Estimated by a model fitted to DFT

Crystal & Space group & Case & Functional & Remark & Result \\
\hline
3C-SiC & - & N on C's site next to Sb on C's site & surrogate HSE06 & - & binding energy (positive if they attract) (N_C(+1) + Sb_C(+1) + 2 e⁻ → N_C–Sb_C(0)) -0.01 eV \\
HfZrO4 & Pc & nearest-neighbor pair of Si in place of one Zr atom and a Mg atom occupying a Zr site, an ordered alloy & ML-estimated HSE06 & - & binding energy (positive if they attract) (Mg_Zr(0) + Si_Zr(0) → Mg_Zr–Si_Zr(0)) 1.41 eV \\
polar orthorhombic HfO2 & - & complex of Fe replacing a Hf atom and Ti replacing a Hf atom & estimated HSE06 & - & fixed-charge binding energy for Fe_Hf(-2) + Ti_Hf(0) → Fe_Hf–Ti_Hf(-2) 0.18 eV \\
zinc-blende GaAs & - & I on As's site next to interstitial Li & surrogate HSE06 & - & fixed-charge binding energy for I_As(+2) + Li_i(+1) → I_As–Li_i(+3) -0.63 eV \\
monoclinic ZrO2 & P21/c & barium on the zirconium site next to molybdenum replacing a zirconium atom & surrogate HSE06 & shallow levels aren't counted & ε(-2/-3) − E_V 4.93 eV \\
α-Al2O3 & - & Ta_Al + V_Al complex with charge -1 & estimated r2SCAN & - & activation energy for migration 2.8 eV \\
α-quartz SiO2 & P3221 & complex of a P_O substitution and a K_i interstitial & ML-predicted HSE06 & - & binding energy (positive if they attract) (P_O(-1) + K_i(-1) → P_O–K_i(-2)) 0.2 eV \\
wurtzite ZnO & - & Te_O substitutional defect as a nearest neighbour of Na at a site normally held by Zn & estimated HSE06 & shallow levels aren't counted & transition level above valence band (+1/0) 1.01 eV \\